Estimates, from a fitted model

# ML-estimated Young's modulus [GPa]; ML-estimated volume per atom [Å³]; ML-estimated Debye temperature [K]; ML-estimated formation energy [eV/at.]
CrO₀.₁₉₄N₀.₇₇₆ = 370 9.02 680 -0.89
Pm₂Se₃ (promethium selenide) = 90 25.4 250 -2.13
MnSiGe = 200 13.87 490 -0.15
intermetallic Ta₀.₅₄Co₀.₃₇Ga₀.₀₈₈₂Be₀.₀₀₁₈ = 230 14.80 310 -0.27
YRh₃B₀.₉₄C₀.₀₆ = 210 14.38 360 -0.74
InF₂ (indium fluoride) = 38 16.03 220 -2.43
vanadium digermanide (VGe₂) = 250 14.89 490 -0.17
cobalt monohydride (CoH) = 250 6.49 610 0.01
intermetallic Sc₂V₃Pt₉Rh = 280 15.05 330 -0.68
Hf₄Co₄Ge₇ (hafnium cobalt germanide) (I4/mmm) = 220 15.25 370 -0.59
Ti1.28Ni2Sn1.72 = 160 16.15 350 -0.47
intermetallic Bi₂Ti (P-3m1) = 90 24.3 200 -0.27
HfTiMoC₃ (hafnium titanium molybdenum carbide) = 460 11.02 660 -0.76
Ti₀.₄₃₂Mn₀.₁₀₈Ta₀.₃₈V₀.₀₈C = 470 10.50 680 -0.77
Fe₃.₁₅₅Ru₀.₁₀₈₇Co₀.₀₃₆₃Ge (iron ruthenium cobalt germanide) (P6₃/mmc) = 160 12.31 380 -0.11
intermetallic Nb₁₀.₀₂Ni₂.₉₈ = 220 16.40 360 -0.11